Machine-learning estimates for materials that may not exist (not first-principles results):

ScAlN2(010) [wurtzite (10-10)] with a CdCl2(0001) overlayer by ML-r2SCAN+rVV10 (remark: this method failed a lab check) → work of separation 0.54 J/m²
Pnma HfSi(110) on Fm-3m CaS(100) by ML-r2SCAN+rVV10 (remark: this method failed a lab check) → work of separation 0.89 J/m²
zinc-blende BN(111)B with a V2GaC(0001) overlayer by ML-r2SCAN+rVV10 (remark: this method failed a lab check) → work of separation 4.64 J/m²
SnO2(100) with a hexagonal BN(0001) overlayer by ML-r2SCAN+rVV10 (remark: this method failed a lab check) → work of separation 0.30 J/m²
Si(100) with a MgMoN2(10-12) overlayer, coincidence cell 2 by ML-r2SCAN+rVV10 (remark: this method failed a lab check) → work of separation 2.32 J/m²
P-3m1 BaMg2As2(10-11) on R-3m SrNiF6(11-20) by ML-r2SCAN+rVV10 (remark: this method failed a lab check) → work of separation 1.96 J/m²
hexagonal C(0001) with a cubic GaN(110) overlayer by ML-r2SCAN+rVV10 (remark: this method failed a lab check) → work of separation 0.39 J/m²
TeO2(101) with a TiN(100) overlayer by ML-r2SCAN+rVV10 (remark: this method failed a lab check) → work of separation 1.29 J/m²
Ge2As2Te5(0001) with a HfRu(111) overlayer by ML-r2SCAN+rVV10 (remark: this method failed a lab check) → work of separation 2.73 J/m²
GaInAs2(100) (P-4m2) [zincblende (110)] with a hexagonal BN(0001) overlayer by ML-r2SCAN+rVV10 (remark: this method failed a lab check) → work of separation 0.26 J/m²
cubic CsPbBr3(100) with a LuS(100) overlayer by ML-r2SCAN+rVV10 (remark: this method failed a lab check) → work of separation 0.88 J/m²
Si(110) with a NbSe2(0001) overlayer by ML-r2SCAN+rVV10 (remark: this method failed a lab check) → work of separation 1.06 J/m²
La2Si2O7(011) with a NdSF(001) overlayer by ML-r2SCAN+rVV10 (remark: this method failed a lab check) → work of separation 0.42 J/m²
P-3m1 TiTe2(0001) on Pnma SnSe(100) by ML-r2SCAN+rVV10 (remark: this method failed a lab check) → work of separation 0.36 J/m²
GeSe(001) with a KGa3(112) overlayer by ML-r2SCAN+rVV10 (remark: this method failed a lab check) → work of separation 0.81 J/m²
ZnSb2O6(100) with a ZrN(100) overlayer by ML-r2SCAN+rVV10 (remark: this method failed a lab check) → work of separation 3.45 J/m²
TaC(100) with a RbLuS2(0001) overlayer by ML-r2SCAN+rVV10 (remark: this method failed a lab check) → work of separation 0.27 J/m²
Mg2NF(001) with a ZrGe2(010) overlayer by ML-r2SCAN+rVV10 (remark: this method failed a lab check) → work of separation 1.26 J/m²
cubic ZnS(110) with a K3Bi(0001) overlayer by ML-r2SCAN+rVV10 (remark: this method failed a lab check) → work of separation 0.33 J/m²
Ta2O5(100) with a TaP(001) overlayer by ML-r2SCAN+rVV10 (remark: this method failed a lab check) → work of separation 2.95 J/m²
cubic ZnS(110) with a monoclinic HfZrO4(001) [ferroelectric hafnia (100)] overlayer, coincidence cell 2 by ML-r2SCAN+rVV10 (remark: this method failed a lab check) → work of separation 0.80 J/m²
LaInO3(100) with a Cs2PtC2(10-10) overlayer by ML-r2SCAN+rVV10 (remark: this method failed a lab check) → work of separation 0.37 J/m²
I-42d AgAlSe2(101) on I-42m Cu2CdGeSe4(001) by ML-r2SCAN+rVV10 (remark: this method failed a lab check) → work of separation 0.45 J/m²
Cd2GeAs4(100) with a Ru(10-11) overlayer by ML-r2SCAN+rVV10 (remark: this method failed a lab check) → work of separation 2.97 J/m²